Estimates for ideal, clean interfaces

According to ML-estimated r2SCAN+rVV10, Pm-3m HoTl(110) on P-421c Pd4Se(100) has a work of separation W_sep of 3.58 J/m².
According to ML-estimated r2SCAN+rVV10, Hf (0001) on HfSiO4 (100) (remark: this method failed a lab check: a work of adhesion's change between two substrates) has a work of separation W_sep of 1.72 J/m².
According to ML-estimated r2SCAN+rVV10, P-3m1 NiTe2(0001) on I-42d CuGaSe2(101) (remark: this method failed a lab check: work of separation) has a work of separation W_sep of 0.41 J/m².
At the ML-estimated r2SCAN+rVV10 level, P6/mmm VB2 (10-11) on top of P63/mmc Zr (10-11) shows a work of separation W_sep of 4.15 J/m².